Approximate values from a learned model for materials that may not exist (not calculations)

We ran ML-DFT (r2SCAN) on Sc2In3Bi3S12 (P42/mcm) and found that its G is 23.0 GPa. When MnSr12Bi3 (Im-3m) is calculated with ML-DFT (r2SCAN), the G is 14.1 GPa. When Gd2 Ge4 Th1 (Immm, orthorhombic) is calculated with ML-DFT (r2SCAN), the G is 46.8 GPa. We ran ML-r2SCAN+rVV10 on Ag6 As15 Cs14 Li4 Rb21 (C2/m, monoclinic) and found that its G is 7.9 GPa. We ran ML-r2SCAN+rVV10 on Au7 Bi14 Pt3 Ru1 (Ima2, orthorhombic) and found that its G is 22.4 GPa. We ran ML-DFT (r2SCAN) on Ta2 Zn1 Zr1 (F-43m, cubic) and found that its G is 35.2 GPa. We ran ML-r2SCAN+U on CdCu3Ti4O12 (Im-3) and found that its G is 115 GPa. When N2 Si1 Ta3 (P1, triclinic) is calculated with ML-DFT (r2SCAN), the G is 128 GPa. When Cu1 Ir3 La6 (P21/m, monoclinic) is calculated with ML-DFT (r2SCAN), the G is 14.7 GPa. When Y2Cu3PdAs4 (P21212) is calculated with ML-DFT (r2SCAN), the G is 34.9 GPa. We ran ML-DFT (r2SCAN) on Mg2Ga2S5 (P-3m1) and found that its G is 21.6 GPa. We ran ML-DFT (r2SCAN) on Be2SnTiP4 (P-4m2) and found that its G is 44.2 GPa. When Mg1 Mn3 O12 Ti4 (Im-3, cubic) is calculated with ML-DFT (r2SCAN), the G is 105 GPa. We ran ML-DFT (r2SCAN) on O7 S2 Sr2 (Cm, monoclinic) and found that its G is 19.5 GPa. When Ru2Ga2O3S (C2) is calculated with ML-DFT (r2SCAN), the G is 53 GPa. We ran ML-DFT (r2SCAN) on In8GaNiPt4 (I-4m2) and found that its G is 29.8 GPa. We ran ML-DFT (r2SCAN) on Ir1 Nb1 Ta1 (I4mm, tetragonal) and found that its G is 90 GPa. When Ga1 N7 Ti8 (Fm-3m, cubic) is calculated with ML-DFT (r2SCAN), the G is 152 GPa. We ran ML-r2SCAN+rVV10 on S2 Sb6 Se8 Sn1 (P-1, triclinic) and found that its G is 14.2 GPa. We ran ML-r2SCAN+rVV10 on Ag1 Ge2 S6 (C2/m, monoclinic) and found that its G is 17.5 GPa. We ran ML-DFT (r2SCAN) on Li5 N10 Tb4 (P2/m, monoclinic) and found that its G is 59 GPa. We ran ML-r2SCAN+rVV10 on Al2 Cr1 N4 Se2 Zr6 (Imma, orthorhombic) and found that its G is 92 GPa. When ordered Fe3Si0.5Ge0.5Te3Se2 (Pmmm, orthorhombic) is calculated with ML-DFT (r2SCAN), the G is 17.5 GPa. When C1 Cr1 Mo1 (P21/c, monoclinic) is calculated with ML-DFT (PBEsol), the G is 139 GPa.